These calculated values have been blurred a little, so none is exact.

For $\mathrm{Mg_{i}}$ migration in ordered zincblende SiGe (2+ charge state), approximate HSE06 hybrid DFT gives the migration barrier for 3D percolation as 0.5 eV.
The approximate r2SCAN meta-GGA prediction for the migration barrier height along [0 1 0] of $\mathrm{Fe_{i}}$ migration in orthorhombic YF$_3$ (3+ charge state, unpaired electrons: 5) is 1.2 eV.
The approximate r2SCAN meta-GGA number for the migration barrier height along [1 0 0] of $\mathrm{P_{i}}$ migration in polar orthorhombic HfO$_2$ (1- charge state) is about 0.96 eV.
Note on $\mathrm{Cr_{i}}$ migration in garnet Al$_5$Y$_3$O$_{12}$ (3+ charge state, unpaired electrons: 3): migration barrier for 3D percolation with approximate HSE06 hybrid DFT is about 1.26 eV.
